Machine-learning estimates, not calculations

Task: estimate the surrogate HSE06 hybrid DFT result for interstitial Pt (Pt_i) diffusion in zincblende BN (q = +1).
Answer: migration barrier 1.46 eV

Task: estimate the ML-predicted HSE06 hybrid DFT result for a Sc–Te defect pair (Sc_Zr–Te_O) in monoclinic ZrO2 (P21/c).
Answer: binding energy for neutral defects (positive = bound) 1.93 eV

Task: estimate the ML-HSE06 hybrid DFT result for an As–Fe defect pair (As_C–Fe_i) in 3C-SiC.
Answer: binding energy for EF at midgap (positive = bound) -0.42 eV

Task: estimate the surrogate HSE06 hybrid DFT result for a Na–Re defect pair (Na_Hf–Re_Hf) in ferroelectric orthorhombic HfO2.
Answer: binding energy for EF at midgap (positive = bound) 0.97 eV

Q: What does ML-predicted HSE06 hybrid DFT give for a Ga–Li defect pair (Ga_W–Li_i) in 2H-WSe2?
A: The binding energy for Ga_W′′′ + Li_i^{•} → (Ga_W-Li_i)′′ (positive = bound) is 1.26 eV.

Q: What does ML-HSE06 hybrid DFT give for In on Ge's site next to interstitial Na in alpha-quartz GeO2 (P3121) (remark: shallow levels aren't counted)?
A: The (0/2-) CTL above the VBM is 5.35 eV.

Q: What does ML-predicted HSE06 hybrid DFT give for C on O's site next to a vacancy of O in hexagonal La2O3 (P-3m1)?
A: The binding energy for C_O′′ + V_O^{×} → (C_O-V_O)′′ (positive = bound) is 0.17 eV.

Task: estimate the surrogate HSE06 hybrid DFT result for an As–K defect pair (As_C–K_i) in diamond (C) (remark: shallow levels aren't counted).
Answer: (0/-) CTL above the VBM 5.08 eV

Task: estimate the ML-r2SCAN meta-GGA result for interstitial Sb (Sb_i) diffusion in tetragonal SnO (q = +1).
Answer: migration barrier 0.76 eV

Q: What does estimated HSE06 hybrid DFT give for a C–F defect pair (C_Si–F_Ge) in zincblende SiGe (F-43m) (ordered mixed crystal) (remark: shallow levels aren't counted)?
A: The (0/-) CTL above the VBM is 0.88 eV.

Task: estimate the ML-estimated HSE06 hybrid DFT result for a Mn–Zn defect pair (Mn_Ga–Zn_Ga) in GaN (gallium nitride).
Answer: binding energy for EF at the VBM (positive = bound) 0.75 eV

Task: estimate the ML-r2SCAN meta-GGA result for interstitial Sb (Sb_i) diffusion in rutile TiO2 (q = +3).
Answer: migration barrier 1.5 eV